Estimates for ideal, clean interfaces

According to surrogate r2SCAN+rVV10, the Tc(0001)/Ni3Ge(100) interface has a W_sep of 5.28 J/m2.
According to surrogate r2SCAN+rVV10, Fdd2 Y3Ge5(011) on I-42d CdSnP2(100) (remark: this method failed a lab check: work of separation) has a W_sep of 1.29 J/m2.
At the surrogate r2SCAN+rVV10 level, Fm-3m Pd(111) on Pm-3m Cu3Au(110) shows a W_sep of 3.33 J/m2.
At the surrogate r2SCAN+rVV10 level, Cmcm FeAl6(001) on Fm-3m Cu(100) shows a W_sep of 2.96 J/m2.
According to surrogate r2SCAN+rVV10, the ScRh3(111)/WSe2(0001) interface (remark: this method failed a lab check: work of separation) has a W_sep of 1.55 J/m2.
According to surrogate r2SCAN+rVV10, the NiS(10-11)/Pd2Si(0001) interface has a W_sep of 1.82 J/m2.
At the surrogate r2SCAN+rVV10 level, Fm-3m Cu(111) on R-3c Fe2O3(0001) (remark: this method failed a lab check: work of separation) shows a W_sep of 1.7 J/m2.
According to surrogate r2SCAN+rVV10, the Sc3InN(110)/body-centered cubic W(110) interface has a W_sep of 2.79 J/m2.
At the surrogate r2SCAN+rVV10 level, the Au(110)/NiGe(001) interface shows a W_sep of 2.26 J/m2.
According to surrogate r2SCAN+rVV10, P63/mmc Ta4AlC3(0001) on Cmc21 Si2N2O(110) (remark: this method failed a lab check: work of separation) has a W_sep of 2.54 J/m2.
According to surrogate r2SCAN+rVV10, Li(110) on N-terminated Ti3AlN(001) (remark: this method has passed no lab check, and failed one on pairs that react) has a W_sep of 1.62 J/m2.
According to surrogate r2SCAN+rVV10, the Ti5Te4(110)/Ir3Si(001) interface has a W_sep of 2.51 J/m2.